Estimates from a network trained on simulations for real and hypothetical materials (not first-principles results).

Task: estimate the ML model of a dielectric-dependent hybrid+SOC result for the β-Al1.5In0.25Ga0.25O3/β-(AlxGa1−x)2O3 (x = 0.625) heterojunction (substrate: β-In0.5Ga1.5O3(001)) (remark: this method failed a lab check).
Answer: CBO (second layer − the first layer) 0.13 eV

Q: What does ML-r²SCAN, quasi-harmonic to first order give for Th2C2P (space group C2/c, #15)?
A: The mean linear thermal expansion coefficient at 300 K from r2SCAN is 6.2 10⁻⁶/K.

Task: estimate the ML-HSE06 result for a Vac_Sn center in MgSnP2 (space group I-42d, #122) (remark: further charges may be stable).
Answer: transition level ε(+1/0) measured from the VBM 0.58 eV

Task: estimate the ML-r²SCANh result for BaGe2O4 (space group P2_12_12_1, #19).
Answer: electronic contribution to the dielectric constant 3.34